These calculated values have been blurred a little, so none is exact

Q: What does approximate HSE06 give for Mg on Hf's site next to Ta on Hf's site in HfZrO4 [Pc] (an ordered alloy)?
A: The pair binding energy (Mg_Hf(-2) + Ta_Hf(+1) → Mg_Hf–Ta_Hf(-1)) is 0.46 eV.

Q: What does approximate HSE06 give for the Al_In-Si_In pair in cubic In2O3?
A: The +2/+1 level relative to the VBM is 0.73 eV.

Task: estimate the approximate HSE06 result for Sc replacing an Al atom beside Li replacing an Al atom in wurtzite AlN.
Answer: ε(+1/0) referenced to the valence band edge 0.59 eV

Q: What does approximate HSE06 give for F at an interstitial site paired with the Bi_Si substitutional defect at nearest-neighbour distance in diamond cubic Si [Fd-3m]?
A: The binding energy evaluated at the valence band's top is -0.24 eV.